Task: estimate the ML-r2SCAN result for sulfur dissolved at low concentration in Ru (space group Fm-3m, cubic).
Answer: enthalpy of solution from the pure element 1.61 eV

Q: What does ML-r2SCAN with HSE06's shift give for amorphous Nb0.51Ga0.3Ti0.19O2.105 (remark: a learned potential made the glass; this method failed a lab check)?
A: The predicted optical band gap (Tauc) is 4.25 eV.